1. Li$_6$AsS$_5$Cl [Cc]: ML-DFT-r2SCAN compression modulus 29.8 GPa